Surrogate-model predictions for materials that may not exist:

HfPd15 (Pm-3m)
functional: ML-r²SCAN
estimated band gap: 0.00 eV

(010) CsNaPrYSn2Se6 surface (C2/m)
functional: ML-r²SCAN+rVV10
surface energy: 0.47 J/m²

amorphous Zr0.48Cu0.29Ti0.23
functional: ML-r²SCAN
remark: a learned potential made the glass
density: 6.58 g/cm³

CrTiTaO6 (P-31c), Bi atom occupying a Cr lattice site (Bi_{Cr})
functional: ML-r²SCAN with HSE06 band edges
remark: further charges may be stable
transition level above valence band (0/-1): 3.20 eV